In place of calculations or measurements, all entries below give a machine-learned model's estimate of what the named method would yield. Some random noise has been added.

For Mg on a host lattice site where TiRh3 (relaxed from COD 1537861) meets Si(001) (remark: an idealized interface), the ML-estimated r2SCAN segregation energy (minimum dopant energy over interface sites minus its energy within the semiconductor) is about -3.42 eV.
If you need the best-site segregation energy for the Ti interstitial at the boundary between Si(001) and a film of Rh (remark: an idealized interface), ML-estimated r2SCAN gives about -2.7 eV.
For an interface between NiGe (MnP type) and Si(110) containing an extra C atom between lattice sites (remark: an idealized interface), the segregation energy (final minus initial energy as the dopant leaves the semiconductor interior for the best interface site) expected from ML-estimated r2SCAN is -1.8 eV.
Based on ML-estimated r2SCAN, the segregation energy (negative when the best interface site is more stable than a site inside the semiconductor) for the Te-on-Ge substitution at the boundary between Ge(001) and a film of ScSb (remark: an idealized interface) is estimated at -3.5 eV.
The ML-estimated r2SCAN data give the segregation energy for interstitial Li placed at the CoSi-on-Ge(111) interface (remark: an idealized interface) as about -0.5 eV.
Turning to an extra Au atom between lattice sites at the plane of contact between amorphous Al0.6Si0.4O1.7 and Si(001) (remark: an idealized interface; a learned potential made the glass), the ML-estimated r2SCAN segregation energy (dopant energy at the best interface site minus that inside the semiconductor) amounts to about -0.74 eV.
The ML-estimated r2SCAN data give the segregation energy (best interface site versus semiconductor bulk, negative values favour pile-up) for an interstitial Zn atom where Cd meets SiGe(110) (remark: an idealized interface) as -1.76 eV.
We report the ML-estimated r2SCAN solute segregation energy (energy with the dopant at its preferred interface site less that with it in the semiconductor) for one B atom in an interstitial position at the plane of contact between PtSi (MnP type) and Ge(111) (remark: an idealized interface) as about -2.5 eV.
For the solute segregation energy (energy with the dopant at its preferred interface site less that with it in the semiconductor) of the In-on-Si substitution at the plane of contact between amorphous Y0.9Hf0.1O1.55 and SiGe3(001) (remark: an idealized interface; a learned potential made the glass), ML-estimated r2SCAN yields about -0.3 eV.
The ML-estimated r2SCAN number for the interface segregation energy (lowest-energy interface site minus semiconductor bulk site) of the Ru interstitial at the interface of La on Ge(111) (remark: an idealized interface) is -2.99 eV.
